These calculated values have been blurred a little, so none is exact.

The value we adopt for the approximate r²SCAN+rVV10 with HSE06 band edges band offset VBM(ZrO2) − VBM(Rb2Se3) of tetragonal ZrO2 (001) grown on orthorhombic Rb2Se3 (010) is about -2.8 eV.
For monoclinic PbTi3O7 (001) grown on fluorite CaF2 (111), the band offset VBM(PbTi3O7) − VBM(CaF2) at the approximate r²SCAN+rVV10 with HSE06 band edges level of theory is about 3.29 eV.
For Fm-3m PbSe(100) on Fm-3m HfO2(111), the approximate r²SCAN+rVV10 with HSE06 band edges band offset VBM(PbSe) − VBM(HfO2) is 2.44 eV.
Approximate r²SCAN+rVV10 with HSE06 band edges band offset VBM(SrTa2O6) − VBM(ZnSe) for Pnma SrTa2O6(100) on F-43m ZnSe(110): -4.38 eV.
